ML-HSE06+SOC gives In0.25Ga0.75As0.1875P0.8125/GaAs on In0.55Ga0.45As(110) (remark: this method failed a lab check) a conduction band offset E$_c$(GaAs) − E$_c$(In$_{0.25}$Ga$_{0.75}$As$_{0.1875}$P$_{0.8125}$) of -0.21 eV.
ML-HSE06+SOC gives GaAs0.9375Sb0.0625/In0.375Al0.5Ga0.125As0.875P0.125 on GaAs(001) (remark: this method failed a lab check) a conduction band offset E$_c$(In$_{0.375}$Al$_{0.5}$Ga$_{0.125}$As$_{0.875}$P$_{0.125}$) − E$_c$(GaAs$_{0.9375}$Sb$_{0.0625}$) of 0.24 eV.
ML-HSE06+SOC predicts that Si/Si on Ge(001) (remark: this method failed a lab check) has a conduction band offset E$_c$(second layer) − E$_c$(first layer) of 0.01 eV.
ML-HSE06+SOC predicts that the interface of In$_{0.0625}$Al$_{0.6875}$Ga$_{0.25}$As with In$_x$Al$_{1-x}$As (x = 0.6875) on GaAs(110) (remark: this method failed a lab check) has a conduction band offset E$_c$(In$_{0.6875}$Al$_{0.3125}$As) − E$_c$(In$_{0.0625}$Al$_{0.6875}$Ga$_{0.25}$As) of -0.42 eV.
ML-HSE06+SOC predicts that the interface of In$_{0.1875}$Al$_{0.8125}$P$_{0.4375}$Sb$_{0.5625}$ with AlSb on InP(001) (remark: this method failed a lab check) has a conduction band offset E$_c$(AlSb) − E$_c$(In$_{0.1875}$Al$_{0.8125}$P$_{0.4375}$Sb$_{0.5625}$) of 0.06 eV.
ML-HSE06+SOC predicts that the interface of GaAs$_{1-x}$P$_x$ (x = 0.1875) with In$_{0.1875}$Ga$_{0.8125}$As$_{0.3125}$P$_{0.375}$Sb$_{0.3125}$ on Si$_{0.75}$Ge$_{0.25}$(001) (remark: this method failed a lab check) has a conduction band offset E$_c$(In$_{0.1875}$Ga$_{0.8125}$As$_{0.3125}$P$_{0.375}$Sb$_{0.3125}$) − E$_c$(GaAs$_{0.8125}$P$_{0.1875}$) of -0.03 eV.
ML-HSE06+SOC predicts that the interface of Si$_{1-x}$Ge$_x$ (x = 0.9375) with Si$_{1-x}$Ge$_x$ (x = 0.5) on GaAs(110) (remark: this method failed a lab check) has a conduction band offset E$_c$(Si$_{0.5}$Ge$_{0.5}$) − E$_c$(Si$_{0.0625}$Ge$_{0.9375}$) of -0.13 eV.
ML-HSE06+SOC gives the interface of AlAs$_{1-x}$Sb$_x$ (x = 0.5) with Hg$_x$Mg$_{1-x}$Se (x = 0.25) on InP$_{0.875}$Sb$_{0.125}$(001) (remark: this method failed a lab check) a conduction band offset E$_c$(Hg$_{0.25}$Mg$_{0.75}$Se) − E$_c$(AlAs$_{0.5}$Sb$_{0.5}$) of -0.69 eV.
ML-HSE06+SOC gives the interface of GaAs$_{1-x}$Sb$_x$ (x = 0.25) with AlAs$_{1-x}$Sb$_x$ (x = 0.125) on GaAs$_{0.375}$P$_{0.625}$(110) (remark: this method failed a lab check) a conduction band offset E$_c$(AlAs$_{0.875}$Sb$_{0.125}$) − E$_c$(GaAs$_{0.75}$Sb$_{0.25}$) of -0.29 eV.
ML-HSE06+SOC gives the interface of Si with AlAs$_{1-x}$P$_x$ (x = 0.6875) on Ge(110) (remark: this method failed a lab check) a conduction band offset E$_c$(AlAs$_{0.3125}$P$_{0.6875}$) − E$_c$(Si) of 0.24 eV.
ML-HSE06+SOC gives the interface of Si$_{1-x}$Ge$_x$ (x = 0.40625) with AlP on Si$_{0.5}$Ge$_{0.5}$(001) (remark: this method failed a lab check) a conduction band offset E$_c$(AlP) − E$_c$(Si$_{0.59375}$Ge$_{0.40625}$) of -0.22 eV.
ML-HSE06+SOC predicts that the interface of In$_{0.8125}$Ga$_{0.1875}$As$_{0.3125}$P$_{0.6875}$ with GaAs$_{1-x}$Sb$_x$ (x = 0.625) on Ge(110) (remark: this method failed a lab check) has a conduction band offset E$_c$(GaAs$_{0.375}$Sb$_{0.625}$) − E$_c$(In$_{0.8125}$Ga$_{0.1875}$As$_{0.3125}$P$_{0.6875}$) of 0.18 eV.